Predictions of a model fitted to DFT for real and hypothetical materials (not first-principles results).

When C11H16O5 in P-1 is calculated with ML-HSE06, the estimated energy gap is 5.28 eV.
We ran ML-HSE06 on ordered Ga0.5Al0.5Mg7O8 in P4/mmm and found that its estimated energy gap is 1.76 eV.
We ran ML-HSE06 on Ba4NiRh3O12 in Im-3m and found that its estimated energy gap is 0.00 eV.
We ran ML-HSE06 on Br6 Cs1 Hg1 La1 in P-31c and found that its estimated energy gap is 3.65 eV.
When Au1 Br1 Ga1 I3 in P1 is calculated with ML-HSE06, the estimated energy gap is 3.13 eV.
When B2 Li2 O6 Si1 in R-3 is calculated with ML-HSE06, the estimated energy gap is 8.21 eV.
When B2 O6 Rh1 Y1 in I4/mmm is calculated with ML-HSE06, the estimated energy gap is 3.23 eV.
When As2 Ba1 in Pnma is calculated with ML-HSE06, the estimated energy gap is 0.32 eV.
We ran ML-HSE06 on CuZnGeO4 in Imma and found that its estimated energy gap is 3.35 eV.
We ran ML-HSE06 on ScTa4MoS12 in P4/nmm and found that its estimated energy gap is 0.00 eV.
When Ag3Al3Si5P8Se4 in I-4 is calculated with ML-HSE06, the estimated energy gap is 2.09 eV.
We ran ML-HSE06 on Ga1 Ge4 Ni15 in P4/mmm and found that its estimated energy gap is 0.00 eV.